Surrogate-model predictions

Ba2PbO4(001) [I4/mmm]/KCl(100) [Fm-3m]
functional: ML-predicted r2SCAN+rVV10
W_sep: 0.8 J/m²

TaNi3(010) [Pmmn]/TiIr3(100) [Pm-3m]
functional: ML-predicted r2SCAN+rVV10
W_sep: 5.2 J/m²

CdSiAs2(101) [I-42d]/BaZnO2(10-12) [P3_121]
functional: ML-predicted r2SCAN+rVV10
W_sep: 1.2 J/m²

Ru(0001) deposited on MoSi2(101) (molybdenum disilicide structure)
functional: ML-predicted r2SCAN+rVV10
remark: this method has passed no lab check, and failed one on pairs that react
W_sep: 4.6 J/m²

Sr2Ge(001) [Pnma]/BeTe(100) [F-43m]
functional: ML-predicted r2SCAN+rVV10
W_sep: 1.3 J/m²

BaSnF6(10-10) [R-3]/ZnSiN2(010) [Pna2_1]
functional: ML-predicted r2SCAN+rVV10
W_sep: 1.6 J/m²

Au(100) [Fm-3m]/MoSe2(0001) [P6_3/mmc]
functional: ML-predicted r2SCAN+rVV10
remark: this method failed a lab check: work of separation
W_sep: 0.9 J/m²

YZn(100) [Pm-3m]/HoHg(111) [Pm-3m]
functional: ML-predicted r2SCAN+rVV10
W_sep: 2.5 J/m²

CaGeN2(001) [I-42d]/Cu3NbS4(100) [P-43m]
functional: ML-predicted r2SCAN+rVV10
W_sep: 1.2 J/m²

NbB2(10-11) [P6/mmm]/PaIr3(100) [Pm-3m]
functional: ML-predicted r2SCAN+rVV10
W_sep: 4.4 J/m²

PdSi(111) [Pnma]/LuPd(100) [Pm-3m]
functional: ML-predicted r2SCAN+rVV10
W_sep: 3.6 J/m²

LiTl(110) [Pm-3m]/Sb2Te3(0001) [R-3m]
functional: ML-predicted r2SCAN+rVV10
remark: this method failed a lab check: work of separation
W_sep: 0.7 J/m²

Os(0001) on SrMoO3(110) (cubic perovskite structure)
functional: ML-predicted r2SCAN+rVV10
remark: this method has passed no lab check, and failed one on pairs that react
W_sep: 2.3 J/m²

Fm-3m Ag(110) on P-3m1 Nd2O2Se(0001)
functional: ML-predicted r2SCAN+rVV10
remark: this method failed a lab check: work of separation
W_sep: 0.9 J/m²

Pm-3m LaMg(100) on P42/mnm V8N(110)
functional: ML-predicted r2SCAN+rVV10
W_sep: 2.7 J/m²

YPt3(110) [Pm-3m]/Cd(10-10) [P6_3/mmc]
functional: ML-predicted r2SCAN+rVV10
W_sep: 3.4 J/m²

TiSi2(001) [Cmcm]/Ag2GeS3(110) [Cmc2_1]
functional: ML-predicted r2SCAN+rVV10
remark: this method failed a lab check: work of separation
W_sep: 1.5 J/m²

HfRu(110) [Pm-3m]/ZrN(100) [Fm-3m]
functional: ML-predicted r2SCAN+rVV10
W_sep: 2.9 J/m²

Ag(001) deposited on HfGeO4(112) (scheelite structure)
functional: ML-predicted r2SCAN+rVV10
remark: this method failed a lab check: a work of adhesion's change between two substrates
W_sep: 1.2 J/m²

CuAu3(110) [Pm-3m]/La(0001) [P6_3/mmc]
functional: ML-predicted r2SCAN+rVV10
W_sep: 3.4 J/m²

Ru5Si3(110) [Pbam]/Ho(0001) [P6_3/mmc]
functional: ML-predicted r2SCAN+rVV10
W_sep: 4.2 J/m²

Im-3m Ta(110) on P-31m BaSb2O6(10-11)
functional: ML-predicted r2SCAN+rVV10
remark: this method failed a lab check: work of separation
W_sep: 3.7 J/m²

P4/mmm MnIr(110) on R-3c Al2O3(11-23)
functional: ML-predicted r2SCAN+rVV10
remark: this method failed a lab check: work of separation
W_sep: 2.1 J/m²

W2C(111) [Pbcn]/HfN(100) [Fm-3m]
functional: ML-predicted r2SCAN+rVV10
W_sep: 3.6 J/m²

Mo(110) [Im-3m]/MoS2(0001) [P6_3/mmc]
functional: ML-predicted r2SCAN+rVV10
remark: this method failed a lab check: work of separation
W_sep: 1.7 J/m²

Al(111) on NiSi(210) (MnP structure)
functional: ML-predicted r2SCAN+rVV10
remark: this method has passed no lab check, and failed one on pairs that react
W_sep: 2.5 J/m²

IrO2(110) [P4_2/mnm]/P(010) [Cmce]
functional: ML-predicted r2SCAN+rVV10
remark: this method failed a lab check: work of separation
W_sep: 1.4 J/m²

Au(001) deposited on W5Si3(101) (W5Si3 structure)
functional: ML-predicted r2SCAN+rVV10
remark: this method has passed no lab check, and failed one on pairs that react
W_sep: 3 J/m²

Dy(10-11) [P6_3/mmc]/BaNiO3(10-10) [P6_3/mmc]
functional: ML-predicted r2SCAN+rVV10
remark: this method failed a lab check: work of separation
W_sep: 4 J/m²

Pnma Ni2Si(101) on Fm-3m Ni(111)
functional: ML-predicted r2SCAN+rVV10
W_sep: 4.4 J/m²

TiRu(110) [Pm-3m]/Ta6S(100) [C2/c]
functional: ML-predicted r2SCAN+rVV10
W_sep: 4 J/m²

CuZn(110) deposited on Ca-terminated CaSnO3(010) (orthorhombic perovskite structure)
functional: ML-predicted r2SCAN+rVV10
remark: this method failed a lab check: a work of adhesion's change between two substrates
W_sep: 1 J/m²